Output of a DFT surrogate for known or invented materials:

- LiNiInF6 (#140): ML-r2SCAN+U incompressibility 93 GPa
- Sr2AgSn5(101) surface (#107): ML-r2SCAN electron work function 3.63 eV
- Ti4MoPt8C3 (P-31c): ML-PBEsol electrical resistivity at 300 K 55 μΩ·cm
- C5H5N3OS (P21/c), (011) surface, from the bulk band edges: ML-HSE06 ionization potential (IP) 6.33 eV